Output of a DFT surrogate (not calculations)

Formula & Method & Remark & Work of separation W$_{sep}$ without relaxation [J/m²] \\
\hline
CuNi/ZrO$_2$ interface & ML-r²SCAN & a learned potential made the glass & 1.55 \\
NiZr on amorphous ZrO2 with 4.5 O/nm² between them & ML-r²SCAN & a learned potential made the glass & 3.94 \\
Be/ZrO$_2$ interface, interfacial oxygen 4.5 nm⁻² & ML-r²SCAN & a learned potential made the glass & 3.53 \\
Sn$_3$Al/HfSiO$_4$ interface & ML-r²SCAN & a learned potential made the glass & 0.48 \\
crystalline MoNb/Al$_2$O$_3$ interface & ML-r²SCAN & a learned potential made the glass & 2.50 \\
Ta$_3$Sc/Al$_2$O$_3$ interface & ML-r²SCAN & a learned potential made the glass & 3.73 \\
AlSc/ZrO$_2$ interface, interfacial oxygen 4.5 nm⁻² & ML-r²SCAN & a learned potential made the glass & 3.86 \\
largely disordered Zr3Os on amorphous ZrO2 with 7 O/nm² between them & ML-r²SCAN & a learned potential made the glass & 3.61 \\